Machine-learning estimates, not calculations

* P-4m2 CdZnTe2(001) [zincblende (100)] on P63/mmc BN(0001): ML-predicted r2SCAN+rVV10 interface separation energy 0.3 J m-2
* CuGaTe₂(103) on top of FeSi(110): ML-predicted r2SCAN+rVV10 interface separation energy 1.6 J m-2
* Ir(100) on top of LuMg(100): ML-predicted r2SCAN+rVV10 interface separation energy 5.4 J m-2
* NiAl(111) on top of InSiTe₃(0001): ML-predicted r2SCAN+rVV10 (remark: this method failed a lab check: work of separation) interface separation energy 1.6 J m-2